Compound & Space group & System & Functional & Result \\
\hline
(010)-oriented AgSi₂Ti₂ surface & Cmmm & - & an ML model of the study of adsorption in HSE06+D4 (starting from r2SCAN's structures) & ΔE_ads(CO) at the HSE06-D4 level -1.12 eV \\
(100)-oriented Ba₂O₆PuY surface & Fm3̄m & - & ML-RPBE & RPBE adsorption energy of H -0.38 eV \\
(1̄11)-oriented Co₅Ni₄Pt surface & P1 & - & ML-RPBE & RPBE adsorption energy of N 0.02 eV \\
Co4Cu & I4/m & (100) surface & ML-RPBE & RPBE adsorption energy of C 1.87 eV \\
(110)-oriented AmY surface & Fm3̄m & - & ML-RPBE & RPBE adsorption energy of N -2.19 eV \\
(001)-oriented C₆H₉Cl₃N₂O₅Sn surface & P1̄ & - & an ML model of the study of adsorption in HSE06+D4 (starting from r2SCAN's structures) & adsorption energy of oxygen from HSE06 with the D4 dispersion correction 3.25 eV \\
(100)-oriented Al₈ThV₄ surface & I4/mmm & - & ML-RPBE & RPBE adsorption energy of C 1.19 eV \\
Ag3AuIn8 & Pm-3m & (211) surface & ML-r²SCAN & meta-GGA (r2SCAN) adsorption energy for *H 0.22 eV \\
(101̄)-oriented Au₁₆Li₄Mg₉Se₃ surface & P2₁ & - & an ML model of the study of adsorption in HSE06 (starting from r2SCAN's structures) & E_ads(H) from HSE06 -0.01 eV \\
(114)-oriented Co₂Mg₃Pt₁₀Sr surface & P4/mmm & - & ML-BEEF-vdW, on RPBE's structures & adsorption energy ΔE_H calculated with the BEEF-vdW functional -0.55 eV \\
(110)-oriented Ga₃LaZr surface & Cmcm & - & an ML model of the study of adsorption in HSE06+D4 (starting from r2SCAN's structures) & adsorption energy of oxygen from HSE06 with the D4 dispersion correction -1.94 eV \\
(117)-oriented Hf₄K₂NOSb₄ surface & P4/mmm & - & an ML model of the study of adsorption in HSE06+D4 (starting from r2SCAN+rVV10's structures) & ΔE_ads(CO) at the HSE06-D4 level -1.58 eV \\
(201̄)-oriented KMoO₈VZn₂ surface & P2₁/c & - & an ML model of the study of adsorption in HSE06 (starting from r2SCAN's structures) & H₂O adsorption energy (HSE06) -0.79 eV \\
(010)-oriented GeMn₅Rh₆ surface & Immm & - & ML-RPBE & RPBE adsorption energy of H -0.53 eV \\
(112̄4)-oriented HfMnNi₆ surface & P6₃/mmc & - & ML-r²SCAN & meta-GGA (r2SCAN) adsorption energy for *F -1.76 eV \\
Ta16AuGe4C8Se8 & P63/mmc & (0001) surface & an ML model of the study of adsorption in HSE06+D4 (starting from r2SCAN's structures) & adsorption energy of oxygen from HSE06 with the D4 dispersion correction 3.05 eV \\
(210)-oriented Pd₆S surface & Pnma & - & an ML model of the study of adsorption in HSE06 (starting from r2SCAN's structures) & E_ads(C) from HSE06 1.94 eV \\
(301)-oriented Ge₆O₁₉Sb₄ surface & I23 & - & ML-r²SCAN & meta-GGA (r2SCAN) adsorption energy for *O 1.75 eV \\
(101)-oriented Au₇Zn surface & Ibam & - & ML-BEEF-vdW, on RPBE's structures & adsorption energy ΔE_N calculated with the BEEF-vdW functional 2.15 eV \\
(112)-oriented Si₃Ti surface & I4/mmm & - & an ML model of the study of adsorption in HSE06+D4 (starting from r2SCAN's structures) & adsorption energy of hydrogen from HSE06 with the D4 dispersion correction -0.34 eV \\
(131̄)-oriented AlFeFrO₅Y surface & P1 & - & an ML model of the study of adsorption in HSE06 (starting from r2SCAN's structures) & OH adsorption energy (HSE06) 0.17 eV \\
titanium nitride (TiN) & Fm3̄m & (100) slab & ML-r²SCAN & meta-GGA (r2SCAN) adsorption energy for *H 0.23 eV \\
TiIrCuAl & F-43m & (110) surface & ML-RPBE & RPBE-calculated adsorption energy E_ads for CO -1.67 eV \\
Sc2Zr17Cu6Al3Si25S4 & Amm2 & (108) surface & ML-r²SCAN & meta-GGA (r2SCAN) adsorption energy for *O -1.87 eV \\
(100)-oriented Be₄Te₅Zn surface & P2₁ & - & ML-RPBE & RPBE adsorption energy of H 1.41 eV \\
(001)-oriented Be₂FeIr₂ surface & I4/mmm & - & ML-RPBE & RPBE adsorption energy of H -0.35 eV \\
(0001)-oriented InNbO₆Ti surface & R3̄ & - & an ML model of the study of adsorption in HSE06+D4 (starting from r2SCAN's structures) & ΔE_ads(HCOO) at the HSE06-D4 level 0.20 eV \\
padmaite (BiPdSe) & - & (100) slab & ML-r²SCAN & E_ads of NH₃ (r2SCAN) -0.70 eV \\
vanadium pentoxide (V₂O₅) & C2/c & (100) slab & an ML model of the study of adsorption in HSE06+D4 (starting from r2SCAN's structures) & ΔE_ads(OH) at the HSE06-D4 level 2.09 eV \\
CaZrO3 & Pnma & (100) surface & ML-r²SCAN & meta-GGA (r2SCAN) adsorption energy for *S 0.13 eV \\
(001)-oriented Ba₄O₄₀Sr₂₅ surface & P2/m & - & an ML model of the study of adsorption in HSE06+D4 (starting from r2SCAN's structures) & ΔE_ads(CO) at the HSE06-D4 level -0.96 eV \\
(0001)-oriented B₄Tl₂Zr₃ surface & P3̄m1 & - & an ML model of the study of adsorption in HSE06 (starting from r2SCAN's structures) & E_ads(O) from HSE06 1.88 eV \\